Surrogate-model predictions for known or invented materials (not simulated directly):

ML-DFT-r2SCAN predicts that NiAg2AsS4 [#82] has a distance to the next valence band of its spin of 0.178 eV.
ML-r²SCAN+U gives Fe2V6Sr11O26 [#22] a distance to the next valence band of its spin of 0.021 eV.
ML-r²SCAN+rVV10 predicts that Na2LiNpS6 [C222] has a distance to the next valence band of its spin of 0.114 eV.
ML-r²SCAN+U+rVV10 predicts that Sn2Mn4Rb3K3Cl18 [#87] has a distance to the next valence band of its spin of 0.152 eV.
ML-DFT-r2SCAN predicts that Ru2ZnCd3O9 [#164] has a distance to the next valence band of its spin of 0.007 eV.
ML-r²SCAN+U predicts that Sc2MnGeO6 [#146] has a distance to the next valence band of its spin of 0.011 eV.
ML-DFT-r2SCAN gives CuZnP4O12 [#15] a distance to the next valence band of its spin of 0.006 eV.
ML-r²SCAN+U gives Ni3O2F4 [#5] a distance to the next valence band of its spin of 0.128 eV.